These calculated values have been blurred a little, so none is exact

Compound, Space group, Case, Method, Remark, Result
fluorite-type CoSi2, -, carbon hopping between interstitial positions, approximate r2SCAN, "The final single points moved r2SCAN's barrier by -0.31 eV, so it depends on the k-points, or on which electronic state a run finds; In r2SCAN a form with the displaced host atom further from the guest, or the host further rearranged, lies up to 0.5 eV below the lowest compact form", energy barrier for migration in at least the [0 1 1] direction 1.09 eV
fluorite-type NiSi2, -, v_Ni-mediated Ta_Ni diffusion, approximate r2SCAN, "In r2SCAN the search met a form with two or more host atoms on other elements' sites, 1.7 eV under the path's top", E_mig for 3D diffusion 2.31 eV
Al2O3, C2/m, "Zr migration by the vacancy mechanism, θ-phase, on Al's site, paired with a vacancy of Al, charge -2", approximate HSE06, -, ΔEm ([0 1 0] direction) 2.07 eV
ordered ferroelectric Hf0.5Zr0.5O2, -, "gold hopping between interstitial positions, charge state -1", approximate r2SCAN, "In r2SCAN a form with the displaced host atom further from the guest, or the host further rearranged, lies up to 0.1 eV below the lowest compact form", ΔEm ([1 0 0] direction) 1.57 eV
TiO2, I41/amd, "N migration by the interstitial mechanism, anatase, charge -1", approximate r2SCAN, -, migration energy for two-dimensional diffusion in the (0 0 1) plane 1.77 eV
ZnSe, F-43m, "Hf migration by the interstitial mechanism, zinc-blende, charge +2", approximate HSE06, -, E_mig for 3D diffusion 0.85 eV
α-quartz GeO2, -, "arsenic hopping between interstitial positions, charge state -1", approximate r2SCAN, -, energy barrier for migration in at least the [0 0 1] direction 1.55 eV
hexagonal La2O3, -, "potassium hopping between interstitial positions, charge state +1", approximate r2SCAN, -, migration energy for two-dimensional diffusion in the (0 0 1) plane 1.24 eV
orthorhombic NiSi, -, v_Si-mediated As_Si diffusion, approximate r2SCAN, -, ΔEm ([0 1 0] direction) 1.52 eV
zinc-blende ZnS, -, "cobalt hopping between interstitial positions, charge state +2, unpaired electrons: 3", approximate HSE06, -, E_mig for 3D diffusion 0.65 eV
zinc-blende BAs, -, "v_B-mediated Y_B diffusion, charge state -3", approximate r2SCAN, "In r2SCAN the search met a form with two or more host atoms on other elements' sites, 1.8 eV under the path's top", E_mig for 3D diffusion 3.61 eV
wurtzite GaN, -, "titanium hopping between interstitial positions, charge state +3, unpaired electrons: 1", approximate HSE06, -, migration energy for two-dimensional diffusion in the (0 0 1) plane 1.82 eV
bixbyite Sc2O3, -, "iron hopping between interstitial positions, charge state +3, unpaired electrons: 5", approximate r2SCAN, -, E_mig for 3D diffusion 1.55 eV
diamond-cubic Ge, -, "copper hopping between interstitial positions, charge state +1", approximate HSE06, "The lowest form's or the saddle's largest moves, in the smaller cell and then in HSE06, add up to over 0.8 Å, so HSE06's value is less sure", E_mig for 3D diffusion 0.13 eV
3C-SiC, -, "manganese hopping between interstitial positions, charge state +1", approximate r2SCAN, "At the highest saddle the closed shell isn't the lowest electronic state; If the spin changes on the way, to 4 unpaired electrons, the barrier in r2SCAN could be as low as 2.45 eV; If the spin changes on the way, to 4 unpaired electrons, the barrier in HSE06 could be as low as 2.24 eV; If the spin changes on the way, to 2 unpaired electrons, the barrier in r2SCAN in the smaller cell could be as low as 3.25 eV", E_mig for 3D diffusion 3.76 eV
GaAs, F-43m, "Au migration by the interstitial mechanism, zinc-blende, charge +1", approximate r2SCAN, -, E_mig for 3D diffusion 0.36 eV
rutile SnO2, -, "indium hopping between interstitial positions, charge state +3", approximate r2SCAN, -, ΔEm ([0 0 1] direction) 0.42 eV
BN, F-43m, "Ag migration by the interstitial mechanism, zinc-blende, charge 0, unpaired electrons: 1", approximate r2SCAN, -, E_mig for 3D diffusion 2.89 eV
bulk 2H-WS2, -, "sodium hopping between interstitial positions, charge state +1", approximate r2SCAN, "r2SCAN's barrier changed by -0.16 eV from the smaller supercell to the larger, so it may not be converged in the cell's size", migration energy for two-dimensional diffusion in the (0 0 1) plane 1.34 eV
zinc-blende GaP, -, "chromium hopping between interstitial positions, charge state +1, unpaired electrons: 5", approximate HSE06, -, E_mig for 3D diffusion 1.15 eV
monoclinic ZrO2, -, "chlorine hopping between interstitial positions, charge state +1", approximate r2SCAN, The r2SCAN search in 96 sites also met a path whose top is at only about 1.2 eV, migration energy for two-dimensional diffusion in the (1 0 0) plane 1.8 eV
MgO, Fm-3m, "C migration by the vacancy mechanism, rock-salt, on O's site, paired with a vacancy of O, charge 0, unpaired electrons: 2", approximate HSE06, "If the spin changes on the way, to 0 unpaired electrons, the barrier in r2SCAN could be as low as 3.45 eV; If the spin changes on the way, to 0 unpaired electrons, the barrier in HSE06 could be as low as 3.22 eV", E_mig for 3D diffusion 3.99 eV
rhombohedral YOF, -, "manganese hopping between interstitial positions, charge state +2, unpaired electrons: 5", approximate r2SCAN, "In r2SCAN the search met a form with two or more host atoms on other elements' sites, 2.6 eV under the path's top", migration energy for two-dimensional diffusion in the (0 0 1) plane 3.24 eV
tetragonal SnO, -, "sodium hopping between interstitial positions, charge state +1", approximate r2SCAN, -, migration energy for two-dimensional diffusion in the (0 0 1) plane 0.24 eV